Estimates for ideal, clean interfaces

[surrogate r2SCAN+rVV10] Au (110)/ZrRh₃ (100): work of separation (WoS) = 3.79 J/m2
[surrogate r2SCAN+rVV10] Pnma PtGe(001) on C2/c Al2Ge2O7(11-1) (remark: this method failed a lab check: work of separation): work of separation (WoS) = 0.65 J/m2
[surrogate r2SCAN+rVV10] ZrW₂ (110)/ScGe₂ (021): work of separation (WoS) = 4.05 J/m2
[surrogate r2SCAN+rVV10] HfB₂ (101̄1)/TiGe₂ (010): work of separation (WoS) = 2.77 J/m2
[surrogate r2SCAN+rVV10] HfN (100)/AuZn (111): work of separation (WoS) = 2.05 J/m2
[surrogate r2SCAN+rVV10] I4/mmm WSi2(001) on Fm-3m SrS(100) (remark: this method failed a lab check: work of separation): work of separation (WoS) = 0.76 J/m2
[surrogate r2SCAN+rVV10] Fm-3m Ag(110) on P21/m Nb2Se3(10-1): work of separation (WoS) = 0.97 J/m2
[surrogate r2SCAN+rVV10] CeO₂ (110)/PbTe (100): work of separation (WoS) = 0.6 J/m2
[surrogate r2SCAN+rVV10] TbTe (100)/TiN (100): work of separation (WoS) = 0.91 J/m2
[surrogate r2SCAN+rVV10] ScPd₃ (110)/Ta₂Se (001): work of separation (WoS) = 1.46 J/m2
[surrogate r2SCAN+rVV10] Pnma Co2Si(100) on C2/m In2Ge2O7(111) (remark: this method failed a lab check: work of separation): work of separation (WoS) = 2.32 J/m2
[surrogate r2SCAN+rVV10] Pd (110)/FeAs₂ (010) (remark: this method failed a lab check: work of separation): work of separation (WoS) = 3.35 J/m2
[surrogate r2SCAN+rVV10] Ti (0001)/RbN₃ (001) (remark: this method failed a lab check: work of separation): work of separation (WoS) = 2.61 J/m2
[surrogate r2SCAN+rVV10] Ce (111) on a C-terminated antiperovskite-structured Ti₃AlC (001) substrate (remark: this method has passed no lab check, and failed one on pairs that react): interfacial cleavage energy = 2.72 J/m2
[surrogate r2SCAN+rVV10] Cu₃Sn (021)/tetragonal GeO₂ (101) (remark: this method failed a lab check: work of separation): work of separation (WoS) = 1.03 J/m2
[surrogate r2SCAN+rVV10] HoRh (110)/ZrW₂ (110): work of separation (WoS) = 3.66 J/m2